Machine-learning estimates, not calculations

1. cubic TiIr3 (111)/tetragonal V8N (100): ML-predicted r2SCAN+rVV10 work of separation 5.89 J/m²
2. tetragonal FePd (001)/antiperovskite K3OI (110): ML-predicted r2SCAN+rVV10 (remark: this method failed a lab check: work of separation) work of separation 0.57 J/m²